tetragonal KNa$_{2}$Hg$_{2}$F$_{7}$ in No. 139 | ML-r2SCAN shifted to the HSE06 gap | E$_{onset}$ (direct absorption, α = 10/μm): 5.29 eV
monoclinic Bi$_{2}$Ti$_{3}$O$_{9}$ in No. 4 | ML-r2SCAN shifted to the HSE06 gap | E$_{onset}$ (direct absorption, α = 10/μm): 4.56 eV
trigonal NaYMgCl$_{6}$ in No. 163 | ML-r2SCAN+rVV10 shifted to the HSE06 gap | E$_{onset}$ (direct absorption, α = 10/μm): 6.67 eV
Na2CuI3 in Pnnm | ML-r2SCAN+rVV10 shifted to the HSE06 gap | E$_{onset}$ (direct absorption, α = 10/μm): 4.80 eV
monoclinic KSn(MoO$_{4}$)$_{2}$ in No. 12 | ML-r2SCAN shifted to the HSE06 gap | E$_{onset}$ (direct absorption, α = 10/μm): 1.71 eV
B13H32C13O10 in P21 | ML-r2SCAN+rVV10 shifted to the HSE06 gap | E$_{onset}$ (direct absorption, α = 10/μm): 5.57 eV
monoclinic Mn$_{10}$H$_{8}$CdCl$_{4}$N$_{2}$ in No. 14 | ML-r2SCAN+rVV10 shifted to the HSE06 gap | E$_{onset}$ (direct absorption, α = 10/μm): 3.43 eV
K2Ge(OH)6 in R-3 | ML-r2SCAN+rVV10 shifted to the HSE06 gap | E$_{onset}$ (direct absorption, α = 10/μm): 7.39 eV
CaZnAsCl in P21/c | ML-r2SCAN+rVV10 shifted to the HSE06 gap | E$_{onset}$ (direct absorption, α = 10/μm): 3.09 eV
RaCo3V2O8(OH)2 in R-3m | ML-r2SCAN+U shifted to the HSE06 gap | E$_{onset}$ (direct absorption, α = 10/μm): 4.25 eV
spinel MgSc$_{2}$S$_{4}$ | ML-r2SCAN shifted to the HSE06 gap | E$_{onset}$ (direct absorption, α = 10/μm): 3.67 eV
Tl2ZnO2 in R-3m | ML-r2SCAN+rVV10 shifted to the HSE06 gap | E$_{onset}$ (direct absorption, α = 10/μm): 2.40 eV
trigonal Rb$_{4}$Zr$_{5}$O$_{12}$ in No. 154 | ML-r2SCAN shifted to the HSE06 gap | E$_{onset}$ (direct absorption, α = 10/μm): 5.99 eV
triclinic Li$_{2}$NaPuCl$_{8}$ in No. 2 | ML-r2SCAN+rVV10 shifted to the HSE06 gap | E$_{onset}$ (direct absorption, α = 10/μm): 2.60 eV
monoclinic RbAlF$_{4}$ in No. 14 | ML-r2SCAN+rVV10 shifted to the HSE06 gap | E$_{onset}$ (direct absorption, α = 10/μm): 10.45 eV
monoclinic AlWN$_{3}$ in No. 6 | ML-r2SCAN shifted to the HSE06 gap | E$_{onset}$ (direct absorption, α = 10/μm): 3.31 eV
orthorhombic BaMnO$_{2}$Br in No. 63 | ML-r2SCAN+U+rVV10 shifted to the HSE06 gap | E$_{onset}$ (direct absorption, α = 10/μm): 5.39 eV
tetragonal Na$_{4}$Li$_{2}$Pt$_{3}$I$_{4}$Br$_{8}$ in No. 139 | ML-r2SCAN+rVV10 shifted to the HSE06 gap | E$_{onset}$ (direct absorption, α = 10/μm): 3.68 eV
monoclinic ordered In$_{1.5}$Ga$_{1.5}$Te$_{2}$P in No. 5 | ML-r2SCAN+rVV10 shifted to the HSE06 gap | E$_{onset}$ (direct absorption, α = 10/μm): 2.12 eV
monoclinic C$_{12}$H$_{8}$P$_{6}$ in No. 14 | ML-r2SCAN+rVV10 shifted to the HSE06 gap | E$_{onset}$ (direct absorption, α = 10/μm): 3.52 eV
Ce3AgSnS7 in P63 | ML-r2SCAN shifted to the HSE06 gap | E$_{onset}$ (direct absorption, α = 10/μm): 4.33 eV
triclinic CsPb$_{4}$O$_{3}$N$_{2}$H$_{4}$I in No. 2 | ML-r2SCAN shifted to the HSE06 gap | E$_{onset}$ (direct absorption, α = 10/μm): 3.50 eV
KRbNa2Ag2I6 in C2/m | ML-r2SCAN+rVV10 shifted to the HSE06 gap | E$_{onset}$ (direct absorption, α = 10/μm): 4.61 eV
monoclinic ordered Rb$_{1.5}$Li$_{0.5}$PaS$_{3}$ in No. 12 | ML-r2SCAN+rVV10 shifted to the HSE06 gap | E$_{onset}$ (direct absorption, α = 10/μm): 4.23 eV